# Properties predicted by machine learning for possibly hypothetical materials

At the ML-r²SCAN+rVV10 level, bilayer Al2Si4O11 (remark: this method failed a lab check) shows a W$_{sep}$ of 0.239 J/m².

According to ML-r²SCAN+rVV10, glassy Te$_{46}$In$_{28}$Ge$_{16}$As$_{10}$ (remark: a learned potential made the glass) has a Young's modulus E of 29.7 GPa.

According to ML-r²SCAN+rVV10 with HSE06 band edges, Cu$_3$Sn (100) (Pmmn) on La$_2$Hf$_2$O$_7$ (110) (Fd$\bar{3}$m) (remark: this method failed a lab check) has a Schottky barrier height for electrons of 2.53 eV.

According to ML-r²SCAN+rVV10, glassy Hf$_{0.53}$Ti$_{0.47}$O$_{1.56}$N$_{0.3}$ (remark: a learned potential made the glass) has a Young's modulus E of 149 GPa.

At the ML-HSEsol level, In3AsP2 (P21/m) (remark: without LO-TO splitting) shows a top zone-centre optical mode of 333 1/cm.

According to ML-r2SCAN, the (110) surface of NiZn26O27 (F-43m) has an IP of 5.57 eV.

According to ML-r²SCAN with HSE06 band edges, I on Te's site in Ag6W3O8(TeO3)4 (C2/c) (remark: further charges may be stable) has a (0/-) CTL above the VBM of 2.06 eV.

At the ML-r²SCAN on a learned potential's paths level, Sr migration by the vacancy mechanism in BaSrPtAl (R3m) (path: the easiest) shows a diffusion barrier of 0.86 eV.